Estimates, from a fitted model

Columns: ML-estimated band gap [eV]; ML-estimated thermal conductivity [W/(m K)]; ML-estimated static dielectric constant
Mn0.2Zn1.8Mo3O8 is 1.55 4.58 13
Ca2.85Sr0.15Sb2 is 1.30 1.35 20
SmZn0.7Ca0.3AsO is 1.76 2.05 23
HfNbN3 is 1.58 6.8 53
Co0.8SbPd0.2Se is 0.32 3.04 29
K4Nb11N30 is 1.77 10.2 21
Rb2CeP1.2In0.8S7 is 2.49 0.77 9
Pr2Ge11Te3 is 0.55 6.3 24
Cs0.95K0.05GdCdSe3 is 2.78 0.79 12
Rb2SCl6 (Fm-3m, #225) is 2.56 0.84 7.5
SrSe2O5 (P21/c) is 4.28 1.65 9
LiDy0.02Tb0.98O2 (Pnma, #62) is 5.61 3.20 14
MnCr0.04S0.96O4 is 4.68 2.87 7.9
ZrCd9Hg3Se14 is 1.30 0.86 14
La4BiInS9 is 1.81 0.70 27
RbCuIn2Se4 is 1.37 0.92 10
RbZn2Br5 is 4.73 0.60 6.6
CaTiP0.05N1.95 is 1.61 6.3 28
Li0.9H0.1VO3 is 2.99 2.46 11
BaNb1.92Sb0.08As2O11 is 3.35 2.10 22
Fe2MnMoO6 is 1.31 2.62 18
Pb0.93Sr0.07Se is 0.33 1.27 250
Rb2ZnGe3S8 is 3.23 1.03 7.9
HgNiO (P213, #198) is 1.02 6.8 15